Machine-learning estimates, not calculations

We ran ML-predicted r²SCAN+rVV10 on ZrS (001) [P4/nmm] on Cu2CdGeSe4 (001) [I-42m] (remark: this method failed a lab check: work of separation) and found that its work of separation per unit area is 0.44 J m⁻².
When Ti2GaN (0001) [P63/mmc] on VIr3 (111) [Pm-3m] is calculated with ML-predicted r²SCAN+rVV10, the work of separation per unit area is 5.8 J m⁻².